Estimates for ideal, clean interfaces

tetragonal FePt (001)/tetragonal FeGa₃ (001) interface; ML-r²SCAN+rVV10 (remark: this method failed a lab check: work of separation); W_sep: 3.7 J m⁻²
tetragonal NbPd₃ (112)/monoclinic Sr₂B₂O₅ (101) interface; ML-r²SCAN+rVV10 (remark: this method failed a lab check: work of separation); W_sep: 1.1 J m⁻²
Hf(0001) on Mo2N(101) (anti-anatase structure); ML-r²SCAN+rVV10 (remark: this method has passed no lab check, and failed one on pairs that react); W_sep: 4.8 J m⁻²
Pb(111) on BaO-ended BaSnO3(001) (cubic perovskite structure); ML-r²SCAN+rVV10 (remark: this method failed a lab check: a work of adhesion's change between two substrates); W_sep: 0.5 J m⁻²
cubic LaS (100)/tetragonal MnPd (101) interface; ML-r²SCAN+rVV10; W_sep: 1.9 J m⁻²
cubic HoTe (100)/hexagonal V₂AlC (101̄0) interface; ML-r²SCAN+rVV10; W_sep: 1.3 J m⁻²
Pm-3n Nb3Sn(110) on R-3m RbHoSe2(10-14); ML-r²SCAN+rVV10 (remark: this method failed a lab check: work of separation); W_sep: 1.4 J m⁻²
cubic PdAs₂ (100)/orthorhombic OsP₂ (101) interface; ML-r²SCAN+rVV10 (remark: this method failed a lab check: work of separation); W_sep: 2.8 J m⁻²
hexagonal Pd₂Ge (101̄0)/cubic FeNi₃ (110) interface; ML-r²SCAN+rVV10; W_sep: 3.9 J m⁻²
hexagonal Zr₃Al₃C₅ (0001)/monoclinic MoO₂ (010) interface; ML-r²SCAN+rVV10; W_sep: 3.1 J m⁻²
cubic ScPt₃ (111)/tetragonal BaTiO₃ (110) interface; ML-r²SCAN+rVV10 (remark: this method failed a lab check: work of separation); W_sep: 1.5 J m⁻²
hexagonal MnSb (101̄0)/trigonal CaMg₂Sb₂ (0001) interface; ML-r²SCAN+rVV10 (remark: this method failed a lab check: work of separation); W_sep: 0.6 J m⁻²